Within ML-r²SCAN with hybrid band edges, an InAs channel with an a-Hf0.8Si0.2O2 dielectric (remark: a learned potential made the glass; this method failed a lab check) is found to have a band offset CBM(Hf0.8Si0.2O2) − CBM(InAs) of 3.71 eV.
Within ML-r²SCAN+rVV10, trigonal RhCdRbCl6 (space group P312, No. 149) is found to have an estimated band gap Eg of 2.30 eV.
Within ML-r2SCAN, a crystalline Zr3Hf/a-ZrO2 gate stack (remark: a learned potential made the glass) is found to have a work of separation W_sep without relaxation of 4.42 J/m2.
orthorhombic Mo2C(101)/InSe(0001) (P6_3/mmc) was studied in ML-r²SCAN+rVV10 (remark: this method failed a lab check), where its work of separation W_sep equals 1.63 J/m2.